Estimated by a model fitted to DFT

According to ML-estimated r2SCAN+rVV10, P63/mmc Sr(10-11) on Fm-3m Ir(100) has an interfacial work of separation of 3.2 J m⁻². According to ML-estimated r2SCAN+rVV10, the Pt$_3$Si(110)/BaSiO$_3$(001) interface (remark: this method failed a lab check: work of separation) has an interfacial work of separation of 1.2 J m⁻². At the ML-estimated r2SCAN+rVV10 level, Im-3m Fe(110) on I4/mcm Ta2Ni(110) shows an interfacial work of separation of 5.1 J m⁻². At the ML-estimated r2SCAN+rVV10 level, the SrCaGe(001)/ZnO$_2$H$_2$(010) interface shows an interfacial work of separation of 1.9 J m⁻². At the ML-estimated r2SCAN+rVV10 level, the CrB$_4$(101)/BaMoO$_3$(110) interface shows an interfacial work of separation of 1.9 J m⁻². According to ML-estimated r2SCAN+rVV10, the Li(100)/TmAu(111) interface has an interfacial work of separation of 1.7 J m⁻². At the ML-estimated r2SCAN+rVV10 level, P42/mnm Ti2N(210) on P63/mmc Ti3SiC2(0001) shows an interfacial work of separation of 4.5 J m⁻². At the ML-estimated r2SCAN+rVV10 level, P-62m SrP(10-10) on Pm-3m BaSnO3(100) shows an interfacial work of separation of 2.1 J m⁻². At the ML-estimated r2SCAN+rVV10 level, the RhTe(10$\bar{1}$0)/orthorhombic CsPbBr$_3$(010) interface (remark: this method failed a lab check: work of separation) shows an interfacial work of separation of 0.3 J m⁻². According to ML-estimated r2SCAN+rVV10, Pnma BaBr2(100) on I23 Bi12SiO20(100) has an interfacial work of separation of 0.6 J m⁻². At the ML-estimated r2SCAN+rVV10 level, the YGa$_2$(0001)/Pt(100) interface shows an interfacial work of separation of 4.8 J m⁻². According to ML-estimated r2SCAN+rVV10, I-42d CuInS2(101) on P-62m SrAs(10-10) has an interfacial work of separation of 1.3 J m⁻². According to ML-estimated r2SCAN+rVV10, Ce(111) in contact with CoSi$_2$(110) (fluorite type) (remark: this method has passed no lab check, and failed one on pairs that react) has an interfacial work of separation of 3.5 J m⁻². According to ML-estimated r2SCAN+rVV10, the HgIn(01$\bar{1}$2)/RbDyO$_2$(10$\bar{1}$4) interface (remark: this method failed a lab check: work of separation) has an interfacial work of separation of 0.7 J m⁻². At the ML-estimated r2SCAN+rVV10 level, I41/amd Sn(101) on Fm-3m NaH(100) (remark: this method failed a lab check: work of separation) shows an interfacial work of separation of 0.4 J m⁻². At the ML-estimated r2SCAN+rVV10 level, the Mo$_2$C(111)/AuSn(10$\bar{1}$0) interface shows an interfacial work of separation of 2.6 J m⁻². According to ML-estimated r2SCAN+rVV10, the LaSe(100)/Ni$_3$P(100) interface has an interfacial work of separation of 2.3 J m⁻². At the ML-estimated r2SCAN+rVV10 level, the Cu$_2$GeTe$_3$(101)/Y$_4$C$_5$(010) interface shows an interfacial work of separation of 2.2 J m⁻². At the ML-estimated r2SCAN+rVV10 level, the V$_2$AlC(0001)/CaHBr(001) interface (remark: this method failed a lab check: work of separation) shows an interfacial work of separation of 0.4 J m⁻². According to ML-estimated r2SCAN+rVV10, Fm-3m Rh(110) on Pnma NiGe(001) has an interfacial work of separation of 4 J m⁻². According to ML-estimated r2SCAN+rVV10, the PrPt$_2$(100)/SrNbO$_3$(010) interface has an interfacial work of separation of 2.9 J m⁻². At the ML-estimated r2SCAN+rVV10 level, the ScAl$_3$(110)/HfRu(110) interface shows an interfacial work of separation of 3.2 J m⁻². According to ML-estimated r2SCAN+rVV10, the tetragonal PbTiO$_3$(100)/Rb$_2$O(110) interface has an interfacial work of separation of 1.6 J m⁻². At the ML-estimated r2SCAN+rVV10 level, the YSi(010)/Mg$_2$Ge(111) interface (remark: this method failed a lab check: work of separation) shows an interfacial work of separation of 1.4 J m⁻².